Estimated by a model fitted to DFT

At the ML-predicted HSE06 level, one Se atom in place of a host C atom directly beside the Sc-on-Si substitution in 3C-SiC in F-43m shows a fixed-charge binding energy for Sc_Si(-1) + Se_C(+2) → Sc_Si–Se_C(+1) of 1.45 eV.
At the surrogate HSE06 level, Ba on Hf's site next to interstitial Cr in monoclinic HfO2 shows a binding energy of the complex formed via Ba_Hf(-2) + Cr_i(+1) → Ba_Hf–Cr_i(-1) of 0.93 eV.